Surrogate-model predictions

Q: What does ML-estimated r2SCAN+rVV10 give for P42/nmc HfO2(001) on C2/m SrBi2O4(100)?
A: The work of separation is 0.61 J/m².